{"compound": "melt-quenched amorphous germanium-antimony-sulfur (33 at.% Ge, 24 at.% Sb and 43 at.% S)", "method": "ML-r²SCAN+rVV10", "remark": "a learned potential made the glass", "formation energy [eV/atom]": -0.1}
{"compound": "amorphous Sb32C2Te66", "method": "ML-r²SCAN+D3", "remark": "a learned potential made the glass", "formation energy [eV/atom]": 0.0}